These calculated values have been blurred a little, so none is exact

We ran approximate HSE06 hybrid DFT on a Lu–Li defect pair (Lu_Hf–Liᵢ) in baddeleyite-type HfO₂ and found that its E(+/0) - E_VBM is 0.43 eV.